Approximate values from a learned model for materials that may not exist:

ML-r2SCAN meta-GGA run on Zr6FeAl2 on GaSb(001) finished: γ_int = -0.1 J m-2